## Ge2O3 (space group C2)
ML-DD-r2SCANH with spin-orbit coupling results
lowest direct band-to-band transition energy minus band gap in DD-r2SCANH: 0.20 eV

## LaHfSbO6 (space group P21/m)
ML-DD-r2SCANH with spin-orbit coupling results
lowest direct band-to-band transition energy minus band gap in DD-r2SCANH: 0.06 eV

## LuInO3 (space group P63cm)
ML-DD-r2SCANH with spin-orbit coupling results
lowest direct band-to-band transition energy minus band gap in DD-r2SCANH: 0.14 eV

## PdAuN3 (space group P2)
ML-DD-r2SCANH with spin-orbit coupling results
lowest direct band-to-band transition energy minus band gap in DD-r2SCANH: 0.34 eV

## Ca4Sb2Se (space group I-42d)
ML-DD-r2SCANH with spin-orbit coupling results
lowest direct band-to-band transition energy minus band gap in DD-r2SCANH: 0.07 eV

## TiGeF6 (space group P-1)
ML-DD-r2SCANH results
lowest direct band-to-band transition energy minus band gap in DD-r2SCANH: 0.02 eV

## Al2GeO5 (space group Imm2)
ML-DD-r2SCANH with spin-orbit coupling results
lowest direct band-to-band transition energy minus band gap in DD-r2SCANH: 0.01 eV

## BaSnGe3O9 (space group P-6c2)
ML-DD-r2SCANH with spin-orbit coupling results
lowest direct band-to-band transition energy minus band gap in DD-r2SCANH: 0.15 eV

## Zr3GeO8 (space group C2)
ML-DD-r2SCANH with spin-orbit coupling results
lowest direct band-to-band transition energy minus band gap in DD-r2SCANH: 0.10 eV

## GeSe2Te (space group P21/m)
ML-DD-r2SCANH with spin-orbit coupling results
lowest direct band-to-band transition energy minus band gap in DD-r2SCANH: 0.14 eV

## Na2GeSe3 (space group P-1)
ML-DD-r2SCANH with spin-orbit coupling results
lowest direct band-to-band transition energy minus band gap in DD-r2SCANH: 0.06 eV

## Na2UTeO7 (space group P21/c)
ML-DD-r2SCANH with spin-orbit coupling results
lowest direct band-to-band transition energy minus band gap in DD-r2SCANH: 0.01 eV

## AlGaH2I8 (space group I-4)
ML-DD-r2SCANH with spin-orbit coupling results
lowest direct band-to-band transition energy minus band gap in DD-r2SCANH: 0.04 eV

## AgZn2BiS4 (space group I-4)
ML-DD-r2SCANH with spin-orbit coupling results
lowest direct band-to-band transition energy minus band gap in DD-r2SCANH: 0.15 eV

## Ca4ZnO5 (space group R-3m)
ML-DD-r2SCANH with spin-orbit coupling results
lowest direct band-to-band transition energy minus band gap in DD-r2SCANH: 0.02 eV

## Sc4Ir2O9 (space group P1)
ML-DD-r2SCANH with spin-orbit coupling results
lowest direct band-to-band transition energy minus band gap in DD-r2SCANH: 0.03 eV

## K2CeBiTe4 (space group P2/m)
ML-DD-r2SCANH with spin-orbit coupling results
lowest direct band-to-band transition energy minus band gap in DD-r2SCANH: 0.08 eV

## Cd4TeS3 (space group I-42m)
ML-DD-r2SCANH with spin-orbit coupling results
lowest direct band-to-band transition energy minus band gap in DD-r2SCANH: 0.00 eV

## Ge3RbCuTe (space group I4mm)
ML-DD-r2SCANH with spin-orbit coupling results
lowest direct band-to-band transition energy minus band gap in DD-r2SCANH: 0.11 eV

## Al4SiGe2O12 (space group P2/m)
ML-DD-r2SCANH with spin-orbit coupling results
lowest direct band-to-band transition energy minus band gap in DD-r2SCANH: 0.01 eV

## Ag2CdGeTe2S2 (space group C2)
ML-DD-r2SCANH with spin-orbit coupling results
lowest direct band-to-band transition energy minus band gap in DD-r2SCANH: 0.00 eV

## Ca4Al2Si2O11 (space group C2)
ML-DD-r2SCANH results
lowest direct band-to-band transition energy minus band gap in DD-r2SCANH: 0.01 eV

## HgIn2SnO6 (space group Ibca)
ML-DD-r2SCANH with spin-orbit coupling results
lowest direct band-to-band transition energy minus band gap in DD-r2SCANH: 0.00 eV

## Mg3Zr2O7 (space group Ccce)
ML-DD-r2SCANH with spin-orbit coupling results
lowest direct band-to-band transition energy minus band gap in DD-r2SCANH: 0.02 eV

## CrGaI4 (space group I-4)
ML-DD-r2SCANH with spin-orbit coupling results
lowest direct band-to-band transition energy minus band gap in DD-r2SCANH: 0.10 eV

## MgIn4SnP4S7 (space group P2/m)
ML-DD-r2SCANH with spin-orbit coupling results
lowest direct band-to-band transition energy minus band gap in DD-r2SCANH: 0.08 eV

## Mg3Bi2Al8Te8S10 (space group R-3m)
ML-DD-r2SCANH with spin-orbit coupling results
lowest direct band-to-band transition energy minus band gap in DD-r2SCANH: 0.11 eV

## Sc6InSe2I21 (space group P3m1)
ML-DD-r2SCANH with spin-orbit coupling results
lowest direct band-to-band transition energy minus band gap in DD-r2SCANH: 0.01 eV

## C2SeS5 (space group Pm)
ML-DD-r2SCANH with spin-orbit coupling results
lowest direct band-to-band transition energy minus band gap in DD-r2SCANH: 0.10 eV

## Sr5As2S2 (space group Pmc21)
ML-DD-r2SCANH with spin-orbit coupling results
lowest direct band-to-band transition energy minus band gap in DD-r2SCANH: 0.00 eV

## Li3ScB2N4 (space group P-1)
ML-DD-r2SCANH with spin-orbit coupling results
lowest direct band-to-band transition energy minus band gap in DD-r2SCANH: 0.15 eV

## Sr3P11 (space group Pbcn)
ML-DD-r2SCANH with spin-orbit coupling results
lowest direct band-to-band transition energy minus band gap in DD-r2SCANH: 0.05 eV